Predictions of a model fitted to DFT for possibly hypothetical materials

Formula; Symmetry; Method; Mean electron effective mass [electron masses]
ReFCl6; P-1; ML-r²SCAN+rVV10; 4